Output of a DFT surrogate for known or invented materials:

| Crystal | Space group | Theory | R at λ = 550 nm [%] |
|---|---|---|---|
| orthorhombic Mg5AuAl2 | No. 55 | ML-r²SCAN | 81.8 |
| cubic Os2TaAl | No. 225 | ML-r²SCAN | 52.4 |
| monoclinic Y5GeSe5 | No. 12 | ML-r²SCAN | 24.5 |
| Sc2Pt2Ag | P4/mbm | ML-r²SCAN | 49.1 |